Machine-learning estimates, not calculations

hexagonal NbB2(10-11)/cubic LaRh2(110) | ML-r²SCAN+rVV10 | work of separation 3.5 J/m²